According to ML-r²SCAN+rVV10 with HSE06 band edges, Cmcm Pd3S(110) on I-42d AgAlTe2(103), fit 4 (remark: this method failed a lab check) has a Schottky barrier height for electrons of 1.3 eV.
At the ML-r²SCAN+rVV10 with HSE06 band edges level, a Pnma ZrPtGe(100)/I-42d MgSiAs$_{2}$(110) Schottky contact (remark: this method failed a lab check) shows a Schottky barrier height for electrons of 0.7 eV.